# Machine-learning estimates for materials that may not exist (not first-principles results)

ML-DFT (r2SCAN) predicts that KNa<sub>5</sub>AlAs<sub>3</sub> (C2/m, no. 12) has a longitudinal speed of sound of 4.02 km s⁻¹.

ML-r2SCAN+rVV10 predicts that AsSbS<sub>3</sub> (R3m, no. 160) has a longitudinal speed of sound of 3.61 km s⁻¹.

ML-DFT (r2SCAN) gives Sr<sub>2</sub>MgSbO<sub>6</sub> (Fm-3m, no. 225) a longitudinal speed of sound of 6.46 km s⁻¹.

ML-r2SCAN+rVV10 predicts that CdCN<sub>3</sub>H<sub>6</sub>Br<sub>3</sub> (C2/c, no. 15) has a longitudinal speed of sound of 2.71 km s⁻¹.

ML-DFT (r2SCAN) gives CaZnIn3 (I4mm) a longitudinal speed of sound of 3.78 km s⁻¹.

ML-r2SCAN+U predicts that Ca<sub>5</sub>Ta<sub>2</sub>CuNi<sub>3</sub>P<sub>4</sub>O<sub>24</sub> (C2, no. 5) has a longitudinal speed of sound of 6.05 km s⁻¹.

ML-DFT (r2SCAN) gives TaGa<sub>6</sub>As (P4/mmm, no. 123) a longitudinal speed of sound of 4.41 km s⁻¹.

ML-DFT (r2SCAN) predicts that Sc<sub>2</sub>TiCrSn<sub>3</sub>Ru<sub>3</sub> (C2/c, no. 15) has a longitudinal speed of sound of 5.25 km s⁻¹.

ML-DFT (r2SCAN) gives TiMn4Si3 (P4/mmm) a longitudinal speed of sound of 7.01 km s⁻¹.

ML-DFT (r2SCAN) predicts that H2BBi (P63/mmc) has a longitudinal speed of sound of 2.98 km s⁻¹.

ML-DFT (r2SCAN) predicts that Rb<sub>3</sub>ReO<sub>5</sub> (Cmcm, no. 63) has a longitudinal speed of sound of 3.30 km s⁻¹.

ML-r2SCAN+U predicts that CrTa<sub>3</sub>(SbO<sub>4</sub>)<sub>6</sub> (R3, no. 146) has a longitudinal speed of sound of 5.96 km s⁻¹.

ML-DFT (r2SCAN) gives Ge<sub>3</sub>B<sub>13</sub> (P1, no. 1) a longitudinal speed of sound of 9.37 km s⁻¹.

ML-DFT (r2SCAN) predicts that PtGe (Cmc2<sub>1</sub>, no. 36) has a longitudinal speed of sound of 4.11 km s⁻¹.

ML-DFT (r2SCAN) predicts that Mn<sub>3</sub>Zn<sub>10</sub>Cu<sub>14</sub>Ni<sub>2</sub> (Pmma, no. 51) has a longitudinal speed of sound of 4.91 km s⁻¹.

ML-DFT (r2SCAN) predicts that Nb2Ni2Pt (C2/m) has a longitudinal speed of sound of 5.34 km s⁻¹.

ML-DFT (r2SCAN) predicts that Hf<sub>5</sub>Sc<sub>2</sub>Ga<sub>7</sub>Cu<sub>6</sub> (P1, no. 1) has a longitudinal speed of sound of 4.85 km s⁻¹.

ML-DFT (r2SCAN) gives Sr<sub>4</sub>Au<sub>2</sub>N (I4/mmm, no. 139) a longitudinal speed of sound of 3.25 km s⁻¹.

ML-DFT (r2SCAN) predicts that Ca<sub>3</sub>Pd<sub>3</sub>Zn<sub>2</sub> (Immm, no. 71) has a longitudinal speed of sound of 4.19 km s⁻¹.

ML-DFT (r2SCAN) gives Rb<sub>9</sub>Na<sub>3</sub>Al<sub>9</sub>O<sub>4</sub>F<sub>37</sub> (I-4, no. 82) a longitudinal speed of sound of 4.39 km s⁻¹.

ML-r2SCAN+rVV10 predicts that ordered DyAgSe<sub>0.5</sub>S<sub>1.5</sub> (P-4, no. 81) has a longitudinal speed of sound of 4.11 km s⁻¹.

ML-DFT (r2SCAN) predicts that Ba<sub>12</sub>Cu<sub>5</sub>Ge<sub>8</sub>Se<sub>40</sub> (I4mm, no. 107) has a longitudinal speed of sound of 3.27 km s⁻¹.

ML-r2SCAN+rVV10 gives Ho<sub>2</sub>Al<sub>2</sub>Sb<sub>2</sub>Se<sub>5</sub> (R-3, no. 148) a longitudinal speed of sound of 3.47 km s⁻¹.

ML-DFT (r2SCAN) gives MnFe2Co2PdPt2 (F-43m) a longitudinal speed of sound of 4.84 km s⁻¹.